Output of a DFT surrogate (not simulated directly):

compound  symmetry  case  functional  result
Nb-W compound Nb3W2  #164  (10-12) surface plane  ML-r2SCAN+rVV10  workfunction 4.1 eV
(11-22)-oriented Ba(NO4)2·3H2O surface  #176  from the bulk band edges  ML-DFT (r2SCAN)  IP 7.5 eV